Machine-learning estimates, not calculations

[estimated HSE06 hybrid DFT] rutile TiO2, Al-on-Ti substitution next to a La-on-Ti substitution: Eb for Al_Ti′ + La_Ti′ ⇌ (Al_Ti-La_Ti)′′ (> 0 is attractive) = 0.09 eV